Learned estimates of DFT results for materials that may not exist (not first-principles results).

| compound | space group | functional | remark | result |
|---|---|---|---|---|
| amorphous Ba62Si23Y15 oxide | - | ML-r²SCAN+rVV10 | a learned potential made the glass | formation energy -3.26 eV/atom |
| Ag₇Au₃Zn | P6₃mc | ML-DFT-r2SCAN | - | phonon-limited resistivity at 300 K 6.6 μΩ cm |
| LiAl₆Zn₄Cu₆Ag₅ | I4mm | ML-DFT-r2SCAN | - | bulk modulus 111 GPa |
| DyHo₆Ge₂Os₂Pt | C2/m | ML-DFT-r2SCAN | - | plasma frequency 2.17 eV |